# ML estimates

ML-HSE06 predicts that Sn3Au3Pt2Sc5Sb2 in No. 44 has an estimated band gap of 0.44 eV.
ML-HSE06 predicts that FeSb26C27 in No. 166 has an estimated band gap of 0.14 eV.
ML-HSE06 predicts that Y9Sc3Ga4C12 in R-3 has an estimated band gap of 0.00 eV.
ML-GW (G0W0@r2SCAN) gives sodium triniobate (NaNb3O8) in No. 14 an estimated band gap of 4.85 eV.
ML-HSE06 predicts that Ti3KSb5 in No. 191 has an estimated band gap of 0.00 eV.
ML-HSE06 gives ZnH20C22NO10 in No. 6 an estimated band gap of 3.33 eV.
ML-HSE06 gives Cs2SnAt4F2 in C2/m an estimated band gap of 1.52 eV.
ML-HSE06 predicts that PtPdBi12NiO in No. 59 has an estimated band gap of 0.00 eV.
ML-HSE06 gives barium hydroxystannate (BaSn(OH)6) in No. 14 an estimated band gap of 5.71 eV.
ML-HSE06 gives ThSiGeO6 in No. 12 an estimated band gap of 6.19 eV.
ML-HSE06 gives TaSrSe3 in No. 194 an estimated band gap of 0.00 eV.
ML-HSE06 predicts that NpRhRbS3 in No. 44 has an estimated band gap of 0.00 eV.